Estimates, from a fitted model

# ML-estimated index of refraction; ML-estimated band-gap energy [eV]; ML-estimated thermal conductivity [W/(m K)]; ML-estimated highest zone-centre phonon frequency [cm⁻¹]
MgAs2H14C2N6O6 | 1.6 5.24 1.28 3156
cadmium nitride | 3.0 0.41 6.5 470
K2Ta2Tl2Te9 | 3.4 0.85 0.52 231
CaSi5GeO13 | 1.6 6.77 2.96 1133
Pb0.591Cd0.2493Mn0.0277Sr0.132F2 | 1.7 5.04 0.77 407
CsHS1.95Se0.05O6F2 | 1.4 6.81 1.00 1925
SrB5HO9 | 1.6 6.42 2.53 2194
Y2La4O9 | 2.0 5.22 3.95 569
Pb0.4968Ba0.1242Cd0.3Sr0.079F2 | 1.7 5.37 0.67 410
KNdSi2O6 | 1.7 6.37 1.85 1052
SrTa2P2O11 | 1.8 4.05 2.46 1249
Na6Ce2SiB4O14 | 1.6 4.07 1.97 1371
Te2Pb3I2O6 | 2.4 2.81 0.77 618
H12CBr4N4 | 1.7 4.49 1.15 3151
Ba3Fe2Ge3O12 | 1.8 2.87 2.88 866
Sc0.04Fe0.01V0.0582Mn0.98B2Sn0.9118O6 | 1.9 2.99 7.1 1276
K3LiS2O8 | 1.5 7.88 1.36 1173
Ca2PdN2 | 3.0 0.97 5.8 737
rhombohedral Gd3FeO6 (R-3, rhombohedral) | 2.1 3.19 3.68 657
Ca1.03Mn0.84Mg0.115Fe0.015C1.92Se0.08O6 | 1.7 4.11 3.70 1451
monoclinic KAlSe2 (C2/c, monoclinic) | 2.0 3.46 1.62 413
Mg0.98Be0.02F2 | 1.4 12.21 16.5 558
Ca2SiSe3F2 | 2.2 2.93 1.62 630
Cs2S3O10 | 1.5 7.47 1.39 1291